Estimated by a model fitted to DFT

formula & functional & ideal work of separation (W$_{sep}$) [J/m²] \\
\hline
Cu3Au-type VIr$_{3}$ (100) on a tetragonal Y$_{2}$BiO$_{2}$ (101) substrate & estimated r2SCAN+rVV10 & 2.46 \\
MgCu2-type NdPt$_{2}$ (111) on a tetragonal Hf$_{2}$Ge (112) substrate & estimated r2SCAN+rVV10 & 4.06 \\
hexagonal Cd (10-11) on a cubic ScAl$_{3}$ (100) substrate & estimated r2SCAN+rVV10 & 1.7 \\
hexagonal Si$_{3}$N$_{4}$ (10-10) on a zinc-blende AgI (110) substrate & estimated r2SCAN+rVV10 & 0.67 \\